{"compound": "1L-MoSi₂N₄ in contact with AuIn₂ (111)", "method": "ML-r2SCAN+rVV10", "work of adhesion W_adh for rigid separation [J m-2]": 0.29}
{"compound": "1L-SnS in contact with AuIn₂ (111)", "method": "ML-r2SCAN+rVV10", "work of adhesion W_adh for rigid separation [J m-2]": 0.59}
{"compound": "1L-phosphorene in contact with graphite", "method": "ML-r2SCAN+rVV10", "work of adhesion W_adh for rigid separation [J m-2]": 0.34}
{"compound": "1L-WSi₂N₄ in contact with Sn (100)", "method": "ML-r2SCAN+rVV10", "work of adhesion W_adh for rigid separation [J m-2]": 0.33}